# ML estimates for real and hypothetical materials

When Nb15OsB16 [Cmm2, no. 35] is calculated with ML-r²SCAN, the formation energy with spin-orbit coupling is -0.80 eV/atom. When Ta4W5Ni4 [C2/m, no. 12] is calculated with ML-r²SCAN, the formation energy with spin-orbit coupling is -0.10 eV/atom.